Q: What does ML-r²SCAN give for Mg5Si2S8F2 (P21/c)?
A: The vibrational free energy F_vib at T = 1000 K is -280 meV/atom.

Task: estimate the ML-r²SCAN result for MgPt2 (No. 71).
Answer: vibrational free energy F_vib at T = 1000 K -419 meV/atom